# A fitted model's guesses for real and hypothetical materials (not calculations)

According to ML-r2SCAN meta-GGA, BaNi12B6 (space group R-3m) (remark: without LO-TO splitting) has a maximum zone-center phonon frequency (no LO-TO splitting) of 626 cm-1.
According to ML-r2SCAN meta-GGA, Bi3Mn2O7 (space group Cm) has a compression modulus of 67 GPa.
According to ML-r2SCAN+rVV10, CsKLiSb (space group P21/m) has a conduction-band effective mass of 0.239 m_e.
At the ML model of a dielectric-dependent hybrid+SOC level, the β-Al0.25Ga1.75O3/β-Ga2O3 heterojunction grown on β-Al1.25In0.5Ga0.25O3(001) (remark: this method failed a lab check) shows a conduction band offset of β-Ga2O3 with respect to β-Al0.25Ga1.75O3 of -0.18 eV.
According to ML-r2SCAN meta-GGA, Li3Ga3SnSeO6 (space group P-1) has an optical dielectric constant calculated with r2SCAN of 3.93.
According to ML-r2SCAN meta-GGA, the (210) facet of V2IrB2 (space group Pnnm) has a surface energy γ of 2.89 J/m2.
At the ML-r2SCAN meta-GGA level, a dilute Ir solute in Ta (space group Im-3m) shows a solution enthalpy referenced to the pure solute element of -1.91 eV.
According to ML-r2SCAN meta-GGA, Sr12Ca3YAu16 (space group Cm) has a compression modulus of 42.2 GPa.
According to ML-r2SCAN meta-GGA, a dilute solid solution of tin in Cd (space group Pm-3n) has a solution enthalpy referenced to the pure solute element of 0.36 eV.
At the ML-r2SCAN meta-GGA level, Ba on InAlP2(001) shows an interfacial energy of -1.87 J/m2.
According to ML-r2SCAN meta-GGA, Ti3NbSi4 (space group P-62m) has a ΔH_f of -0.69 eV per atom.
According to ML-r2SCAN meta-GGA, Mg2MnZn5Cr8Se18S2 (space group P1) has a modulus of rigidity (G) of 28.4 GPa.
According to ML-HSE06+SOC, the In0.1875Al0.6875Ga0.125N/gallium antimonide heterojunction grown on GaN(10−10) (remark: this method failed a lab check) has a valence band offset of In0.1875Al0.6875Ga0.125N with respect to GaSb of -2.09 eV.
According to ML-r2SCAN meta-GGA, Zr3In11S17 (space group Cmc21) has an estimated E_gap of 0.00 eV.
According to ML-r2SCAN meta-GGA, Y4GeAs2Te (space group P2/m) has a ΔH_f of -1.60 eV per atom.
At the ML-r2SCAN+rVV10 level, the (110) facet of TlAlAs2 (space group I-42d) shows an ionisation energy of 5.23 eV.
At the ML-r2SCAN meta-GGA level, Zr2TlB3 (space group P-6m2) shows a modulus of rigidity (G) of 108 GPa.
According to ML-r2SCAN+rVV10 with HSE06 band edges, a film of Ta5Ge3 (211) [I4/mcm] on hafnium oxide (100) [P42/nmc] (remark: this method failed a lab check) has a Schottky barrier height for electrons of 2.00 eV.
According to ML-r2SCAN meta-GGA, Sc2Hf4O11 (space group Amm2) has an electronic contribution to the dielectric constant of 4.65.
According to ML-r2SCAN meta-GGA, the (111) surface of NiAuCr2 (space group P4/mmm) has a ΔE_NH2* (r2SCAN) of -0.90 eV.
According to ML-r2SCAN meta-GGA, amorphous Zn56Ta31Cu13 (remark: a learned potential made the glass) has a mass density of 11.09 g/cm3.
According to ML-r2SCAN meta-GGA, the (012) surface of PtCu4Au (space group Pmmm) has a work function φ of 4.91 eV.
According to ML-r2SCAN meta-GGA, the (11-20) surface of MgSeO3 (space group R-3) has an ionisation energy of 6.67 eV.
At the ML-r2SCAN meta-GGA level, V2C on O-terminated diamond(001) shows an interfacial energy of -2.78 J/m2.
According to ML-r2SCAN and r2SCAN+rVV10, BaGdAuSe3 (space group Cmcm) has an electronic contribution to the dielectric constant of 7.44.
According to ML-r2SCAN meta-GGA, the (101) facet of La4N2Po3 (space group Pnnm) (from the bulk band edges) has an ionisation energy of 4.06 eV.
At the ML-r2SCAN meta-GGA level, the (103) facet of CaAl4 (space group I4/mmm) shows a work function φ of 3.98 eV.
According to ML-HSE06 hybrid DFT, the fluorine self-interstitial in CuZnF4 (space group C2/c) (remark: further charges may be stable) has a trap level E_t − E_v (+/0) of 0.60 eV.
At the ML-r2SCAN+rVV10 level, BL VSiTe3 (remark: this method failed a lab check) shows a work of adhesion (W_ad) of 0.290 J/m2.
According to ML-r2SCAN+rVV10 with HSE06 band edges, a film of Pd3S (001) [Cmcm] on iron borate (10-14) [R-3c] (remark: this method failed a lab check) has a Schottky barrier height for electrons of 1.06 eV.
At the ML-r2SCAN meta-GGA level, the a-SiO2/a-HfO2 heterostructure with a ternary oxide interlayer of 50 cation% Ba and 50 cation% Zr (remark: a learned potential made the glass; this method failed a lab check; the HfO2 is largely crystalline) shows a change in threshold voltage of -0.860 V.
At the ML-r2SCAN meta-GGA level, Cs3Sr2PuO6 (space group C2/m) shows a ΔH_f of -2.53 eV per atom.